These calculated values have been blurred a little, so none is exact.

For the Φ<sub>Bn</sub> of Re(10-10) on top of SrMnO<sub>3</sub>(111) (remark: this method failed a lab check: a barrier's change between two metals on one substrate), approximate r2SCAN+rVV10 with HSE06 band edges yields about 0.14 eV.
Approximate r2SCAN+rVV10 with HSE06 band edges predicts the Φ<sub>Bn</sub> for a TaN(100) contact to single-layer MoTe<sub>2</sub> (remark: this method failed a lab check: a barrier's change between two contacts, against spectra) to be about 0.7 eV.
Property: Φ<sub>Bn</sub>; system: the N-terminated diamond(001)/TiPt<sub>3</sub> interface (remark: this method failed its lab check); approximate r2SCAN with HSE06 band edges value: about 3.3 eV.
The approximate r2SCAN with HSE06 band edges data give the Φ<sub>Bn</sub> for the F-terminated diamond(110)/RhBi interface (remark: this method failed its lab check) as 0.79 eV.
Turning to a Ta<sub>2</sub>Se contact to single-layer GeS (remark: this method failed a lab check: a barrier's change between two contacts, against spectra), the approximate r2SCAN+rVV10 with HSE06 band edges Φ<sub>Bn</sub> amounts to 1.0 eV.
The approximate r2SCAN with HSE06 band edges prediction for the Φ<sub>Bn</sub> of the 3C-SiC(110)/TaIr<sub>3</sub> interface (remark: this method failed its lab check) is about 1.06 eV.
Entry for a Co(0001) coating on rock salt-structured LiCl(001): approximate r2SCAN+rVV10 with HSE06 band edges Φ<sub>Bn</sub> = 3.68 eV.
Turning to a Cr(110) coating on rutile-structured ZnF<sub>2</sub>(110), the approximate r2SCAN+rVV10 with HSE06 band edges Φ<sub>Bn</sub> amounts to 2.0 eV.
Approximate r2SCAN with HSE06 band edges Φ<sub>Bn</sub> for MoSi2 on Si(001), with segregated Ca (remark: this method failed its lab check): 0.1 eV.
Turning to the InAlAs<sub>2</sub>(001)/Pd<sub>3</sub>Pb interface (remark: this method failed its lab check), the approximate r2SCAN with HSE06 band edges Φ<sub>Bn</sub> amounts to 0.60 eV.
If approximate r2SCAN with HSE06 band edges is used for the Ge(110)/ZrGe interface, the resulting Φ<sub>Bn</sub> is 0.36 eV.
In approximate r2SCAN+rVV10 with HSE06 band edges, the Φ<sub>Bn</sub> associated with TaAs<sub>2</sub>(100) on top of trigonal Si<sub>3</sub>N<sub>4</sub>(10-10) (remark: this method failed a lab check: a barrier's change between two metals on one substrate) is about 4.03 eV.
The approximate r2SCAN+rVV10 with HSE06 band edges prediction for the Φ<sub>Bn</sub> of an Au(111) coating on orthorhombic perovskite-structured LaInO<sub>3</sub>(001) is about 2.40 eV.
Going by approximate r2SCAN+rVV10 with HSE06 band edges, the Φ<sub>Bn</sub> for HoMg(100) on top of Sb<sub>2</sub>Se<sub>3</sub>(100) (remark: this method failed a lab check: a barrier's change between two metals on one substrate; 4f levels left out) should be 0.66 eV.
The approximate r2SCAN with HSE06 band edges result for the Φ<sub>Bn</sub> of the BP(001)/TaGe<sub>2</sub> interface (remark: this method failed a lab check: a barrier's change between two contacts on one III–V crystal; this method failed a lab check: a barrier's change between two nitrides or other such compounds on Si or Ge) is about 1.0 eV.
Based on approximate r2SCAN+rVV10 with HSE06 band edges, the Φ<sub>Bn</sub> for Ni<sub>3</sub>Si(100) on top of LiNbO<sub>3</sub>(11-20) (remark: this method failed a lab check: a barrier's change between two metals on one substrate) is estimated at 1.34 eV.
The approximate r2SCAN+rVV10 with HSE06 band edges data give the Φ<sub>Bn</sub> for C2/m Ni3Sn4(100) on Pnma LaBO3(100) (remark: this method failed a lab check: a barrier's change between two metals on one substrate) as about 3.0 eV.
